Formula	Symmetry	Theory	Electron effective mass m* [m₀]
Cl8 Na6 Pd1	Fm3̄m	ML-r2SCAN meta-GGA	3.3